{"compound": "Ga2SbAs", "space_group": "P-1", "system": "Ga migration by the interstitial mechanism, charge: 3, path: the easiest", "method": "ML-r2SCAN+rVV10 on a learned potential's paths", "diffusion barrier [eV]": 0.54}
{"compound": "SrZn₄Se₅", "space_group": "I-4", "method": "ML-r2SCAN", "ΔEf [eV per atom]": -1.04}
{"compound": "Ti3Zn3N", "space_group": "Fd-3m", "method": "ML-r2SCAN", "remark": "without LO-TO splitting", "highest phonon wavenumber at q = 0 (without LO–TO splitting) [cm^-1]": 557}
{"compound": "Na2Mg2AsP", "space_group": "P4mm", "system": "As and Mg on each other's sites, charge: 0", "method": "ML-r2SCAN", "E_f (close antisite pair) [eV]": 3.92}
{"compound": "amorphous 90.7ZrO₂-9.3Y₂O₃ (mol%)", "method": "ML-r2SCAN", "remark": "a learned potential made the glass", "static dielectric constant ε0": 23.2}
{"compound": "TiSe₂O₆", "space_group": "P2₁/c", "system": "phosphorus dopant on an oxygen site, in the growth that favours it most", "method": "ML-r2SCAN with HSE06 band edges", "remark": "further charges may be stable", "midgap formation energy [eV]": 4.76}
{"compound": "Mn₃Mg₂O₈", "space_group": "C2/m", "system": "manganese-on-magnesium antisite defect, in the growth that favours it most", "method": "ML-r2SCAN with HSE06 band edges", "remark": "further charges may be stable", "midgap formation energy [eV]": -0.31}
{"compound": "ZrThN₂S", "space_group": "P2₁/m", "method": "ML-r2SCAN", "ΔEf [eV per atom]": -2.07}